Machine-learning estimates, not calculations

Calculations on the RbDyO2(0001)/InGaO3(10-10) interface with surrogate r2SCAN+rVV10 yield a work of separation W_sep of 0.74 J/m2.
With surrogate r2SCAN+rVV10, we obtain for the ZrOS(110)/orthorhombic SrZrO3(001) interface a work of separation W_sep of 1.89 J/m2.
With surrogate r2SCAN+rVV10, we obtain for the NiSb2(010)/Ir(111) interface a work of separation W_sep of 2.5 J/m2.
With surrogate r2SCAN+rVV10, we obtain for P4/nmm BiOCl(001) on Pnma Ba3GeO(010) a work of separation W_sep of 0.73 J/m2.
Calculations on the ZrGe(001)/Nb3Se4(10-10) interface with surrogate r2SCAN+rVV10 yield a work of separation W_sep of 1.48 J/m2.
Calculations on the AgGaTe2(103)/cubic GaN(110) interface with surrogate r2SCAN+rVV10 yield a work of separation W_sep of 0.78 J/m2.
Calculations on the PtAl(111)/Zr5Te6(10-10) interface with surrogate r2SCAN+rVV10 yield a work of separation W_sep of 2.22 J/m2.
Calculations on the Ti2AlN(0001)/hexagonal CdSe(0001)B interface with surrogate r2SCAN+rVV10 (remark: this method failed a lab check: work of separation) yield a work of separation W_sep of 3.25 J/m2.
Calculations on the Tm(0001)/Ti3InN(111) interface with surrogate r2SCAN+rVV10 yield a work of separation W_sep of 3.43 J/m2.
With surrogate r2SCAN+rVV10, we obtain for the VNi3(112)/K2PtCl4(111) interface (remark: this method failed a lab check: work of separation) a work of separation W_sep of 1.41 J/m2.
With surrogate r2SCAN+rVV10, we obtain for P42/mnm MnO2(100) on I-42d CuInSe2(101) a work of separation W_sep of 0.8 J/m2.
Calculations on the Co2Si(101)/Ho(10-10) interface with surrogate r2SCAN+rVV10 yield a work of separation W_sep of 4.05 J/m2.
Calculations on the Mo3Ga(110)/AlN(11-20) interface with surrogate r2SCAN+rVV10 (remark: this method failed a lab check: work of separation) yield a work of separation W_sep of 2.87 J/m2.
With surrogate r2SCAN+rVV10, we obtain for the CoPt(101)/PtSi(011) interface a work of separation W_sep of 3.08 J/m2.
Calculations on the Pd(100)/SrS2(100) interface with surrogate r2SCAN+rVV10 (remark: this method failed a lab check: work of separation) yield a work of separation W_sep of 2.12 J/m2.
With surrogate r2SCAN+rVV10, we obtain for the K(100)/TaSi2(10-11) interface a work of separation W_sep of 1.12 J/m2.
With surrogate r2SCAN+rVV10, we obtain for Hf(0001) on Si-ended Ti3SiC2(0001) (312 MAX structure) (remark: this method has passed no lab check, and failed one on pairs that react) a work of separation W_sep of 4.42 J/m2.
Calculations on the Mg(10-10)/NaF(100) interface with surrogate r2SCAN+rVV10 (remark: this method failed a lab check: work of separation) yield a work of separation W_sep of 0.4 J/m2.
With surrogate r2SCAN+rVV10, we obtain for the Hf2Si(211)/NaInSe2(01-12) interface (remark: this method failed a lab check: work of separation) a work of separation W_sep of 1.8 J/m2.
With surrogate r2SCAN+rVV10, we obtain for the CaF2(110)/ZnGeP2(101) interface a work of separation W_sep of 0.61 J/m2.
Calculations on the Ti2AlC(0001)/RbSmSe2(10-14) interface with surrogate r2SCAN+rVV10 (remark: this method failed a lab check: work of separation) yield a work of separation W_sep of 1.77 J/m2.
Calculations on the TiSi(110)/trigonal GeO2(01-11) interface with surrogate r2SCAN+rVV10 (remark: this method failed a lab check: work of separation) yield a work of separation W_sep of 2.21 J/m2.
With surrogate r2SCAN+rVV10, we obtain for the PtAl(100)/LiTa3O8(110) interface (remark: this method failed a lab check: work of separation) a work of separation W_sep of 0.85 J/m2.
With surrogate r2SCAN+rVV10, we obtain for the FePt(100)/HfS2(0001) interface (remark: this method failed a lab check: work of separation) a work of separation W_sep of 1.38 J/m2.
With surrogate r2SCAN+rVV10, we obtain for the MgSiAs2(110)/Mg2NF(101) interface a work of separation W_sep of 1.26 J/m2.
Calculations on the NbIr(101)/Co2FeAl(110) interface with surrogate r2SCAN+rVV10 yield a work of separation W_sep of 4.66 J/m2.
With surrogate r2SCAN+rVV10, we obtain for the CoB(210)/CaAg(001) interface a work of separation W_sep of 2.44 J/m2.
With surrogate r2SCAN+rVV10, we obtain for Pm-3n W(110) on I4/mmm Th2N2Te(101) (remark: this method failed a lab check: work of separation) a work of separation W_sep of 2.65 J/m2.
With surrogate r2SCAN+rVV10, we obtain for the SrN2O6(100)/BaWO4(001) interface a work of separation W_sep of 0.69 J/m2.
Calculations on the NbIr(100)/SrS2(112) interface with surrogate r2SCAN+rVV10 (remark: this method failed a lab check: work of separation) yield a work of separation W_sep of 3.13 J/m2.
With surrogate r2SCAN+rVV10, we obtain for P4132 Mo3Al2C(100) on Fm-3m TiC(100) a work of separation W_sep of 3.83 J/m2.
Calculations on SrO(110) (rock salt structure) with an Ir(001) overlayer with surrogate r2SCAN+rVV10 (remark: this method failed a lab check: a work of adhesion's change between two substrates) yield a work of separation W_sep of 1.84 J/m2.